Estimated by a model fitted to DFT

{"formula": "rutile SnO2", "case": "interstitial N beside Y at a Sn site", "xc": "ML-HSE06", "complex binding energy for total charge 0 [eV]": 1.01}
{"formula": "cubic GaAs", "case": "defect pair of an interstitial vanadium atom and a Ti atom occupying a Ga lattice site", "xc": "ML-HSE06 hybrid DFT", "binding energy of the complex (energy cost of separating the pair) for (Ti_Ga-vanadiumᵢ)⁰ from Ti_Ga⁰ + vanadiumᵢ⁰ [eV]": 0.55}
{"formula": "silicon", "case": "substitutional beryllium on the silicon sublattice paired with interstitial potassium", "xc": "ML-HSE06", "energy released by the reaction Be_Si(-2) + K_i(+1) → Be_Si–K_i(-1) [eV]": 0.97}
{"formula": "HfO2", "sg": "Pca21", "case": "1NN complex of Te at a site normally held by O with an interstitial Na atom", "xc": "ML-estimated HSE06", "pair binding energy (Te_O(0) + Na_i(-1) → Te_O–Na_i(-1)) [eV]": 0.8}
{"formula": "zinc-blende SiGe", "sg": "F-43m", "case": "nearest-neighbour pair of S substituting for Ge and N substituting for Si, an ordered alloy", "xc": "surrogate HSE06", "remark": "shallow levels aren't counted", "location of ε(+1/0) above the valence band edge [eV]": 0.94}
{"formula": "rutile germania", "sg": "P4₂/mnm, No. 136", "case": "vanadium diffusing interstitially, +5 charge state", "xc": "ML-DFT (r2SCAN)", "migration barrier [eV]": 0.83}
{"formula": "4H-SiC", "case": "Be_C-N_i complex", "xc": "surrogate HSE06", "energy lowering upon pairing, Be_C(-1) + N_i(0) → Be_C–N_i(-1) [eV]": 2.07}
{"formula": "crystalline InGaZnO4, with Ga and Zn ordered in rows", "case": "Re on Zn's site next to a vacancy of O", "xc": "ML-predicted HSE06", "fixed-charge binding energy for Re_Zn(+4) + v_O(+2) → Re_Zn–v_O(+6) [eV]": -1.94}
{"formula": "monoclinic ZrO2", "case": "extra K atom between lattice sites and Nb at a site normally held by Zr on neighbouring sites", "xc": "estimated HSE06", "remark": "shallow levels aren't counted", "(+1/0) level measured from the valence band maximum [eV]": 4.14}
{"formula": "wurtzite AlN", "case": "nearest-neighbour configuration of a single Mg atom replacing Al and the Sn_Al substitutional defect", "xc": "estimated HSE06", "remark": "shallow levels aren't counted", "transition level below conduction band (0/-2) [eV]": 0.64}
{"formula": "CdTe", "case": "interstitial W atom in the 0 charge state, zinc-blende", "xc": "ML-predicted HSE06", "migration enthalpy [eV]": 0.92}
{"formula": "Y2O3", "sg": "Ia-3", "case": "migration of interstitial Au, bixbyite, charge +3", "xc": "ML-predicted r2SCAN", "diffusion barrier [eV]": 1.41}
{"formula": "α-Al2O3", "case": "cadmium on the aluminum site next to substitutional zirconium on the aluminum sublattice", "xc": "ML-predicted HSE06", "binding energy (positive if they attract) (Fermi level at the conduction band's bottom) [eV]": -0.12}
{"formula": "rhombohedral LaAlO3", "case": "nearest-neighbour pair of substitutional Ga on the La site and substitutional Si on the Al site", "xc": "ML-HSE06", "neutral binding energy [eV]": 0.83}
{"formula": "diamond", "case": "Pt at a site normally held by C paired with the As-on-C substitution at nearest-neighbour distance", "xc": "estimated HSE06", "binding energy at E_F = mid-gap [eV]": 1.25}
{"formula": "Y3Al5O12", "case": "+3 state of Ni in interstitial configuration, garnet", "xc": "surrogate r2SCAN", "kinetic barrier to long-range diffusion [eV]": 0.96}